According to an ML model of the study of a defect (r2SCAN+rVV10, against HSE06's band edges), Sb on S's site in HgZn2Be2S5 (C2) (remark: further charges may be stable) has a defect formation enthalpy at mid-gap EF under the growth conditions most favourable to the defect of 2.46 eV.
According to ML-r2SCAN+rVV10, monolayer MoTe2/TiS2 has an ideal work of separation (unrelaxed) of 0.32 J m⁻².
At the ML-r2SCAN meta-GGA level, LaPt2Ga2 (P4/nmm) (remark: without LO-TO splitting) shows a highest optical phonon frequency at Γ of 217 cm^-1.
At the ML-r2SCAN+rVV10 level, the (20-1) surface plane of RuAc3C4 (C2/m) shows a surface energy σ of 1.10 J m⁻².